Estimated by a model fitted to DFT

estimated r2SCAN+rVV10 predicts that VH2(110) on ZrB2(10-11) has a work of separation (WoS) of 3.26 J m⁻².
estimated r2SCAN+rVV10 predicts that Fm-3m PtSn2(110) on Fm-3m DyH2(111) has a work of separation (WoS) of 1.61 J m⁻².
estimated r2SCAN+rVV10 gives Sb2Te(0001) on TiTc(111) a work of separation (WoS) of 3.48 J m⁻².
estimated r2SCAN+rVV10 gives CaCO3(21-34) on BaCu2Se2(001) a work of separation (WoS) of 0.89 J m⁻².